Neural-network predictions for materials that may not exist (not calculations).

ML-r2SCAN+rVV10 gives Zn2NCl in P-3m1 (T/K = 300) a lattice thermal conductivity κ_pure of isotopically pure material of 3.5 W/mK.